formula & symmetry & method & remark & result \\
\hline
Ag₅(PO₄)Se & P4/nmm & ML-r²SCAN & - & lattice vibrational free energy at 1000 K -362 meV/atom \\
Ca₁₁Hf₃Nb₆Ge₂Pd₁₄ & R3̄m & ML-r²SCAN & - & cohesive energy Ec 4.62 eV/atom \\
NbSn7 & I4/mmm & ML-r²SCAN & - & lowest plasmon excitation energy 14.4 eV \\
Sr13Zr3S3O26 & Cc & ML-r²SCAN shifted to the HSE06 gap & - & direct absorption onset at α = 1 μm⁻¹ 3.95 eV \\
DyMg2 & Fd-3m & ML-r²SCAN & - & interband contribution to ε2 at 1.25 eV 18.1 \\
K₃CoSn₄ & Pmmn & ML-r²SCAN & - & average LO phonon energy 12.0 meV \\
CsNi(CN)₂I & P422 & ML-r²SCAN & - & spacing between the uppermost valence band and the next one of like spin 0.029 eV \\
Hf₄Al₄Zn₂CoRu & P2₁/c & ML-r²SCAN & probably metallic, and in good metals electrons carry most of the heat & κph,min 0.95 W m-1 K-1 \\